Surrogate-model predictions (not calculations)

ML-r2SCAN+rVV10 gives amorphous Si82Al12K6 oxide (remark: a learned potential made the glass) a Young's modulus of 64 GPa.